Rough figures, taken from calculations and perturbed at random

| Compound | Space group | Case | Theory | Remark | Result |
|---|---|---|---|---|---|
| rutile SnO2 | P42/mnm | Mg on Sn's site | approximate HSE06 | - | -1/-2 level relative to the VBM 1.23 eV |
| α-Al2O3 | - | nearest-neighbour pair of the V_Al defect and Cl at a site normally held by O | approximate HSE06 | Cl_O–v_Al can rearrange into a lower defect; v_Al can rearrange into a lower defect | complex binding energy, Cl_O(+1) + v_Al(-3) → Cl_O–v_Al(-2) 2.97 eV |
| hexagonal GaN | - | Li on the Ga sublattice with one Sc atom in place of a host Ga atom as its nearest neighbour | approximate HSE06 | - | equilibrium binding energy at mid-gap -0.04 eV |
| LaAlO3 | R-3c | In on interstitial sites with charge +1, rhombohedral | approximate r2SCAN | r2SCAN's barrier changed by -0.31 eV from the smaller supercell to the larger, so it may not be converged in the cell's size | kinetic barrier to long-range diffusion (within the (0 0 1) plane) 0.75 eV |
| zinc-blende ZnSe | - | Al at a Zn site next to a vacant Zn site | approximate HSE06 | - | energy gain upon Al_Zn(+1) + v_Zn(-1) → Al_Zn–v_Zn(0) 0.77 eV |
| β-Ga2O3 | C2/m | complex of Be on the Ga site and a Be atom occupying a Ga site | approximate HSE06 | the host may rearrange around Be_Ga–Be_Ga(+2) | binding energy of the +2 complex 0.25 eV |
| B1 MgO | - | F_O-Sc_Mg pair | approximate HSE06 | at or just beyond a band edge in HSE06 | position of the 0/-1 level above the VBM 6.54 eV |
| germanium | - | one Bi atom in place of a host Ge atom directly beside one B atom in place of a host Ge atom | approximate HSE06 | - | binding energy (positive if they attract) (Fermi level at the conduction band's bottom) 0.69 eV |
| wurtzite AlN | - | Ca_Al substitution | approximate HSE06 | - | 0/-1 ionization level above the VBM 0.65 eV |
| bulk 2H-WS2 | - | O at a site normally held by S adjacent to one Re atom in place of a host W atom | approximate HSE06 | at or just beyond a band edge in HSE06 | E(0/-1) − E_VBM 1.66 eV |
| polar orthorhombic HfO2 | - | Zr in place of one Hf atom paired with an O atom at an interstitial site | approximate HSE06 | - | charge-neutral pair binding energy -0.32 eV |
| GaP | F-43m | interstitial Cu diffusion, zinc-blende, charge +1 | approximate HSE06 | - | energy barrier for diffusion (excluding formation) (in all three dimensions) 0.49 eV |
| cubic diamond (C) | - | Al_C-C_i complex | approximate HSE06 | Al_C–C_i(+2) has rearranged away from the named sites | defect-pair binding energy for Al_C(+1) + C_i(+1) → Al_C–C_i(+2) 4.22 eV |
| wurtzite ZnO | P63mc | one Cu atom in place of a host Zn atom and one S atom in place of a host O atom side by side | approximate HSE06 | Cu_Zn–S_O can rearrange into a lower defect | energy released by the reaction Cu_Zn(+1) + S_O(0) → Cu_Zn–S_O(+1) 0.75 eV |
| zinc-blende GaAs | F-43m | nearest-neighbour configuration of As occupying one Ga site and the As_Ga substitutional defect | approximate HSE06 | the host may rearrange around As_Ga–As_Ga(0) | ε(+2/0) − E_V 1.13 eV |
| 4H-SiC | P63mc | nearest-neighbor pair of a Mg_Si substitution and a Be_Si substitution | approximate HSE06 | - | energy of the 0/-1 transition above the valence band top 0.73 eV |